Source of all values: a machine-learned model estimating the named method's output, not calculations or measurements. Some random noise has been added.

Q: What is the surrogate r2SCAN segregation energy (best interface site versus semiconductor bulk, negative values favour pile-up) for one Ag atom in an interstitial position at the interface that Si(110) forms with W (remark: an idealized interface)? A: -2.06 eV.
Estimated segregation energy (minimum dopant energy over interface sites minus its energy within the semiconductor) for substitutional Mg on the Si site at the interface of Si(111) with an overlayer of Ir2Si (remark: an idealized interface) (surrogate r2SCAN): -2.63 eV.
The surrogate r2SCAN number for the segregation energy (best interface site versus semiconductor bulk, negative values favour pile-up) of the Ti interstitial at the buried interface of V (bcc)-covered SiGe(110) (remark: an idealized interface) is -2.15 eV.
The dopant segregation energy (positive if the dopant prefers the semiconductor interior to every interface site) for the Zn_i defect at the plane of contact between PtIn2 and Si(001) (remark: an idealized interface), according to surrogate r2SCAN, is -1.8 eV.
The surrogate r2SCAN prediction for the segregation energy per atom (most stable interface position minus a position inside the semiconductor) of the PdGa5/Si(110) interface with one Zn atom in place of a host Si atom (remark: an idealized interface) is -1.7 eV.
In surrogate r2SCAN, the dopant segregation energy (positive if the dopant prefers the semiconductor interior to every interface site) associated with the H_i defect in the interfacial region of RhGe/Ge(001) (remark: an idealized interface) is about -1.86 eV.
Next is interstitial Zr at the Si(110) face beneath a layer of TaGe2 (remark: an idealized interface), where surrogate r2SCAN puts the interfacial segregation energy (energy at the preferred interface site, taking the semiconductor interior as zero) at -3.13 eV.
Result for N on a host lattice site at the plane of contact between ZrGe (FeB type) and Si(111) (remark: an idealized interface), surrogate r2SCAN level, dopant segregation energy (best interface site relative to the semiconductor interior, negative if the interface is preferred): -3.63 eV.
Here the segregation energy (dopant energy at the best interface site minus that inside the semiconductor) for one Nb atom in an interstitial position at the interface that Si(110) forms with YRh5 (remark: an idealized interface) is given by surrogate r2SCAN as -1.9 eV.
Our surrogate r2SCAN estimate of the interfacial dopant segregation energy for YB2 (relaxed from COD 1510853) on Si(111) with a single Zr interstitial at the interface (remark: an idealized interface) is -0.8 eV.
At the surrogate r2SCAN level, the solute segregation energy (energy with the dopant at its preferred interface site less that with it in the semiconductor) for S substituting for Si at the interface of Si(001) with an overlayer of YIn3 (relaxed from COD 1539399) (remark: an idealized interface) is about -2.7 eV.
Surrogate r2SCAN | the ZrSi/Si(110) interface with the vanadium interstitial (remark: an idealized interface) | bulk-to-interface segregation energy | -2.28 eV
The surrogate r2SCAN dopant segregation energy (positive if the dopant prefers the semiconductor interior to every interface site) for Sb occupying one Si site at the buried interface of Ni2Ga3-covered Si(110) (remark: an idealized interface) is about -0.9 eV.
The short answer is that the surrogate r2SCAN segregation energy (minimum dopant energy over interface sites minus its energy within the semiconductor) for the W interstitial at the buried interface of Tl (hcp)-covered Si(001) (remark: an idealized interface) is -0.8 eV.
